Approximate values: calculated results with some random noise added.

The table lists the approximate DFT (r2SCAN) max. ETS over solute jumps for migration of the Ta(Nb)–Vac(Nb) pair in bcc Nb as 0.59 eV.
The short answer is that the approximate DFT (r2SCAN) max. ETS over solute jumps for migration of the N(C)–Vac(C) pair in diamond-cubic C (q = 0, unpaired electrons: 1) is about 4.64 eV.
With exchange and correlation described by approximate DFT (r2SCAN), the max. ETS over solute jumps for migration of the Ag(Ti)–Vac(Ti) pair in hcp Ti is 0.92 eV.
Property: max. ETS over solute jumps; system: Ta migration by the vacancy mechanism in GeO2 (P42/mnm, rutile, on Ge's site, paired with a vacancy of Ge, charge -3); approximate hybrid DFT (HSE06) value: about 3.8 eV.
For migration of the Y(Sc)–Vac(Sc) pair in bixbyite Sc2O3 (q = -3), the approximate hybrid DFT (HSE06) max. ETS over solute jumps is about 2.29 eV.
[approximate hybrid DFT (HSE06)] The max. ETS over solute jumps for migration of the S(O)–Vac(O) pair in corundum Al2O3 (q = +2) is 1.6 eV.
Turning to migration of the Ti(Cd)–Vac(Cd) pair in zinc-blende CdTe (q = 0), the approximate DFT (r2SCAN) max. ETS over solute jumps amounts to 1.42 eV.
